Wherever a method is named below, the value is a machine-learned estimate of what it would give, not a calculation or measurement. Some random noise has been added.

For a system consisting of one Ni atom in an interstitial position at the interface of Si(111) with an overlayer of Ag3Sb (remark: an idealized interface), the surrogate r2SCAN energy of segregation (dopant at the optimal interface site minus dopant in the semiconductor) is -0.9 eV.
Within the surrogate HSE06 approximation, the trap binding energy (last interstitial only, all species neutral, positive if trapped) for one Ni atom in an interstitial position added to a vacancy decorated with three Se on adjacent substitutional sites in germanium takes the value about 1.8 eV.
Turning to the nearest-neighbour pair of the O vacancy and one Fe atom in place of a host In atom in In2O3, the surrogate HSE06 neutral-state binding energy amounts to about 0.6 eV.
Note that the surrogate r2SCAN best-site segregation energy (interface minus semiconductor interior) for Al at a site normally held by Si at the junction of Re and Si(110) (remark: an idealized interface) is -1.7 eV.
